Machine-learning estimates (not first-principles results)

1. amorphous SiO$_{2}$/HfO$_{2}$ gate stack with 50% Ca–50% Gd oxide dipole layer: ML-r2SCAN (remark: a learned potential made the glass; this method failed a lab check; the HfO2 is largely crystalline) threshold voltage shift -0.69 V
2. I-42m V3S(110) on P42/nmc HgI2(001): ML-r2SCAN+rVV10 with HSE06 band edges (remark: this method failed a lab check) Φ$_{Bn}$ 0.1 eV
3. Sr$_{9}$GdZn$_{27}$Ag$_{6}$Sn (P$\bar{6}$m2): ML-r2SCAN Drude plasma frequency 3.2 eV
4. Nb$_{4}$NS$_{4}$ (I4/mcm), (110) surface: ML-r2SCAN surface energy γ 0.1 J m⁻²
5. V$_{5}$Ru$_{4}$In (P4/mmm): ML-r2SCAN Drude plasma frequency 3.5 eV
6. La$_{2}$Zn$_{8}$Cu$_{9}$Sn$_{3}$Pt$_{2}$ (P2/m): ML-r2SCAN electrical resistivity at 300 K 26 micro-ohm cm
7. MgBe7Te8 (Cmc21): ML-r2SCAN+rVV10 and PBEsol ε$_{s}$ 9
8. C5Br9As9O2Se (P-1): ML-r2SCAN+rVV10 effective mass of holes 5 m_0
9. Sr$_{2}$RaH$_{6}$ (P$\bar{3}$): ML-HSE06 estimated band gap E$_{g}$ 3.4 eV
10. Si$_{28}$C$_{41}$N$_{12}$H$_{19}$ glass (at.%, density 1.980 g/cm³): ML-r2SCAN+rVV10 (remark: a learned potential made the glass) energy of formation from the elements 0.1 eV per atom
11. K2AgAs (Cmcm): ML-r2SCAN and r2SCAN+rVV10 ε$_{s}$ 10
12. CaYAgSe$_{3}$ (C2/m), (101) surface, from the bulk band edges: ML-HSE06 VBM depth below vacuum 5.0 eV